Compound; Space group; System; Method; Result
CuIr₂O₆; P-31m, #162; Cu/Ir site exchange, charge: 0; ML-r2SCAN; total energy change on exchanging the positions of two nearby atoms 1.06 eV
CsK₂Cd₂Cl₇; I4/mmm, #139; -; ML-r2SCAN+rVV10; effective mass of a hole (m*h) 1.89 m_0